Machine-learning estimates, not calculations

diamond cubic Si, chromium at an interstitial site next to iron at an interstitial site
functional: ML-predicted HSE06 hybrid DFT
complex binding energy (energy cost of separating the pair) for neutral pair from neutral constituents: 0.56 eV

beta-SiC, silicon vacancy defect next to chlorine at an interstitial site
functional: ML-predicted HSE06 hybrid DFT
complex binding energy (energy cost of separating the pair) for Fermi energy at the valence band edge: 2.97 eV

α-quartz SiO₂, cadmium at the silicon position next to sulfur at the oxygen position
functional: ML-estimated HSE06 hybrid DFT
complex binding energy (energy cost of separating the pair) for Fermi energy at the valence band edge: 6.4 eV

monoclinic HfO₂ [P2₁/c, No. 14], molybdenum at the hafnium position next to silicon at the hafnium position
functional: ML-estimated HSE06 hybrid DFT
complex binding energy (energy cost of separating the pair) for Mo_Hf⁺¹ + Si_Hf⁰ → (Mo_Hf-Si_Hf)⁺¹: 0.36 eV

cubic Sc2O3 [Ia-3], B on Sc's site next to W on Sc's site
functional: surrogate HSE06 hybrid DFT
complex binding energy (energy cost of separating the pair) for neutral pair from neutral constituents: 0.66 eV

bixbyite In₂O₃ [Ia3̄, No. 206], tin at the indium position next to strontium at the indium position
functional: ML-predicted HSE06 hybrid DFT
complex binding energy (energy cost of separating the pair) for Fermi energy at mid-gap: 0.47 eV

cubic diamond (C), nitrogen on a lattice site next to titanium on a lattice site
functional: ML-HSE06 hybrid DFT
complex binding energy (energy cost of separating the pair) for N_C⁰ + Ti_C⁰ → (N_C-Ti_C)⁰: 2.16 eV

ordered Hf₀.₅Zr₀.₅O₂ [Pc, No. 7], beryllium at the zirconium position next to lutetium at the hafnium position, ordered alloy phase
functional: ML-estimated HSE06 hybrid DFT
complex binding energy (energy cost of separating the pair) for neutral pair from neutral constituents: 1.37 eV

wurtzite GaN [P6₃mc, No. 186], boron at the gallium position next to boron at the gallium position
functional: estimated HSE06 hybrid DFT
complex binding energy (energy cost of separating the pair) for Fermi energy at mid-gap: -0.05 eV

InGaZnO₄ [P2/m, No. 10], germanium at the zinc position next to tin at the gallium position, ordered alloy phase
functional: ML-predicted HSE06 hybrid DFT
complex binding energy (energy cost of separating the pair) for Ge_Zn⁺² + Sn_Ga⁺¹ + 2 e⁻ → (Ge_Zn-Sn_Ga)⁺¹: -0.65 eV

diamond-cubic Ge, carbon on a lattice site next to tellurium on a lattice site
functional: surrogate HSE06 hybrid DFT
complex binding energy (energy cost of separating the pair) for neutral pair from neutral constituents: 0.42 eV

fluorite CaF₂, copper at an interstitial site next to potassium at an interstitial site
functional: ML-estimated HSE06 hybrid DFT
complex binding energy (energy cost of separating the pair) for Cuᵢ⁺¹ + Kᵢ⁺¹ → (Cuᵢ-Kᵢ)⁺²: -0.23 eV

wurtzite AlN [P6₃mc, No. 186], calcium at the aluminum position next to manganese at the aluminum position
functional: ML-estimated HSE06 hybrid DFT
complex binding energy (energy cost of separating the pair) for Ca_Al⁻¹ + Mn_Al⁻¹ → (Ca_Al-Mn_Al)⁻²: -0.51 eV

θ-Al₂O₃ [C2/m, No. 12], arsenic at the oxygen position next to cobalt at an interstitial site
functional: estimated HSE06 hybrid DFT
complex binding energy (energy cost of separating the pair) for As_O⁺³ + Coᵢ⁺² → (As_O-Coᵢ)⁺⁵: -1.83 eV

2H-MoS2 [P63/mmc], Re on Mo's site next to Sc on Mo's site
functional: surrogate HSE06 hybrid DFT
complex binding energy (energy cost of separating the pair) for Re_Mo⁺¹ + Sc_Mo⁻² → (Re_Mo-Sc_Mo)⁻¹: 0.93 eV

monoclinic ZrO₂, carbon at the oxygen position next to tungsten at the zirconium position
functional: estimated HSE06 hybrid DFT
complex binding energy (energy cost of separating the pair) for C_O⁺⁴ + W_Zr⁺² → (C_O-W_Zr)⁺⁶: -0.52 eV

β-Si3N4 [P63/m], Si on N's site next to Sn on Si's site
functional: ML-predicted HSE06 hybrid DFT
complex binding energy (energy cost of separating the pair) for Si_N⁻¹ + Sn_Si⁰ → (Si_N-Sn_Si)⁻¹: 1.93 eV

2H-WSe₂, aluminum at the tungsten position next to a tungsten antisite on the selenium site
functional: ML-predicted HSE06 hybrid DFT
complex binding energy (energy cost of separating the pair) for Fermi energy at the valence band edge: 0.3 eV

alpha-quartz GeO₂, hafnium at the germanium position next to zirconium at the germanium position
functional: surrogate HSE06 hybrid DFT
complex binding energy (energy cost of separating the pair) for neutral pair from neutral constituents: 0.01 eV

zinc-blende GaSb, tungsten at the gallium position next to zirconium at the gallium position
functional: ML-predicted HSE06 hybrid DFT
complex binding energy (energy cost of separating the pair) for W_Ga⁰ + Zr_Ga⁺¹ → (W_Ga-Zr_Ga)⁺¹: 0.12 eV

hexagonal BN, niobium at the boron position next to hydrogen at an interstitial site
functional: ML-HSE06 hybrid DFT
complex binding energy (energy cost of separating the pair) for Nb_B⁺¹ + Hᵢ⁻¹ → (Nb_B-Hᵢ)⁰: 2.9 eV

beta-Ga₂O₃, titanium at the gallium position next to the gallium self-interstitial
functional: ML-HSE06 hybrid DFT
complex binding energy (energy cost of separating the pair) for Ti_Ga⁰ + Gaᵢ⁺¹ → (Ti_Ga-Gaᵢ)⁺¹: 0.29 eV

cubic AlAs, boron at the aluminum position next to carbon at an interstitial site
functional: estimated HSE06 hybrid DFT
complex binding energy (energy cost of separating the pair) for B_Al⁰ + Cᵢ⁰ → (B_Al-Cᵢ)⁰: 0.92 eV

CuAu-I ordered In₀.₅Ga₀.₅As [P4̄m2, No. 115], lanthanum at the indium position next to silicon at the arsenic position, ordered alloy phase
functional: estimated HSE06 hybrid DFT
complex binding energy (energy cost of separating the pair) for Fermi energy at the valence band edge: 0.06 eV

zinc-blende ZnSe [F-43m], Nb on Zn's site next to Re on Zn's site
functional: surrogate HSE06 hybrid DFT
complex binding energy (energy cost of separating the pair) for neutral pair from neutral constituents: 0.5 eV